Surrogate-model predictions

* silicon, Bi substituting Si and migrating via a Si vacancy [0]: ML-estimated r2SCAN migration barrier 1.99 eV
* ZnSe (F-43m), interstitial C diffusion, zinc-blende, charge 0: ML-estimated HSE06 long-range migration barrier 1.1 eV
* wurtzite BeO, 0 state of interstitial Hf: surrogate r2SCAN migration enthalpy 1.83 eV
* ZnTe (F-43m), diffusing Ga interstitials in charge state +1, zinc-blende: ML-r2SCAN migration barrier 0.97 eV
* Al2O3 (R-3c), +2 state of interstitially diffusing Cr, corundum: ML-estimated HSE06 energy barrier for diffusion (excluding formation) 3.72 eV
* SiC (P63mc), Bi migration by the vacancy mechanism, 4H, on C's site, paired with a vacancy of C, charge +2: ML-predicted HSE06 migration enthalpy 6.37 eV
* GeO2 (P42/mnm), interstitial B diffusion, rutile, charge +1: surrogate HSE06 kinetic barrier to long-range diffusion 1.34 eV
* fluorite-type CoSi2, vacancy-mediated Li_Co (V_Co partner): ML-estimated r2SCAN diffusion barrier 2.7 eV
* rhombohedral LiTaO3, mobile interstitial Co [0]: estimated r2SCAN migration enthalpy 0.83 eV
* CaF2 (Fm-3m), Ge migration by the interstitial mechanism, fluorite-type, charge 0: estimated HSE06 migration barrier 0.75 eV
* Ge (Fd-3m), I_Ge bound to a nearest-neighbour Ge vacancy, q = +1, diamond-cubic: ML-estimated r2SCAN activation energy for migration 1.51 eV
* In2O3, interstitial Ge in the +4 charge state, bixbyite: surrogate r2SCAN migration barrier 1.5 eV
* SiGe (F-43m), interstitial Re carrying total charge 0, ordered zinc-blende: estimated r2SCAN kinetic barrier to long-range diffusion 1.25 eV
* rhombohedral LaAlO3, Si atom at an interstitial site in the -2 charge state: surrogate HSE06 long-range migration barrier 1.29 eV
* SnO2 (P42/mnm), Br migration by the interstitial mechanism, rutile, charge +1: estimated HSE06 migration barrier 0.58 eV
* Ga2O3, P on Ga moving with a neighbouring V_Ga in charge state -1, β-phase: ML-predicted HSE06 diffusion barrier 3.72 eV
* wurtzite GaN, Ta_int carrying total charge +5: ML-predicted r2SCAN migration enthalpy 1.88 eV
* TiO2 (P42/mnm), Ta interstitial [+2], rutile: surrogate HSE06 activation energy for migration 1.9 eV
* CdTe (F-43m), vacancy-assisted Si on Cd sites (with V_Cd) with charge 0, zinc-blende: ML-HSE06 migration energy 1.81 eV
* diamond, Ba_C-V_C pair [+2]: ML-estimated r2SCAN rate-limiting migration barrier 9.27 eV
* monoclinic HfO2, Ru interstitial with charge +4: ML-HSE06 long-range migration barrier 3.22 eV
* zinc-blende GaAs, O(As) diffusing via V(As) in the +2 charge state: surrogate r2SCAN migration enthalpy 2.46 eV
* ZnS, vacancy-mediated As_Zn (V_Zn partner) in charge state +1, zinc-blende: ML-r2SCAN migration enthalpy 2.14 eV
* YOF (R-3m), C(i) with charge +2, rhombohedral: ML-r2SCAN migration barrier 1.22 eV